Estimated by a model fitted to DFT

ML-DFT-HSE06 predicts that F on O's site next to interstitial Cr in alpha-Al2O3 (space group R-3c) has a binding energy (positive if they attract) (F_O(-1) + Cr_i(0) → F_O–Cr_i(-1)) of 1.93 eV.

ML-estimated DFT-HSE06 gives a pair made of Be incorporated on the Ga sublattice and In incorporated on the Ga sublattice (Be_Ga–In_Ga) in 3C-gallium phosphide a binding energy (positive if they attract) (Be_Ga(-1) + In_Ga(0) → Be_Ga–In_Ga(-1)) of 0.05 eV.

estimated DFT-HSE06 predicts that Fe on Ga's site next to Y on Ga's site in wurtzite GaN (space group P63mc) has a binding energy (positive if they attract) (Fermi level at the conduction band's bottom) of 0.13 eV.

estimated DFT-r2SCAN gives V_As-mediated N_As diffusion in aluminum arsenide (AlAs) (space group #216) (zinc-blende, 1+ charge state) a migration barrier of 3.02 eV.

surrogate DFT-HSE06 predicts that P_i migration in gallium oxide (Ga2O3) (space group #12) (β-phase, 1- charge state) has a migration barrier of 1.04 eV.

estimated DFT-HSE06 gives Cd on W's site next to interstitial Na in 2H-WSe2 (space group P63/mmc) (remark: shallow levels aren't counted) a transition level above valence band (0/-1) of 0.3 eV.

ML-estimated DFT-HSE06 gives N on O's site next to interstitial Be in bixbyite In2O3 (space group Ia-3) a binding energy (positive if they attract) (Fermi level at mid-gap) of 0.5 eV.

ML-predicted DFT-HSE06 predicts that N migration by the vacancy mechanism in ZnO (space group P63mc) (wurtzite, on O's site, paired with a vacancy of O, charge -1) has a migration barrier of 2.86 eV.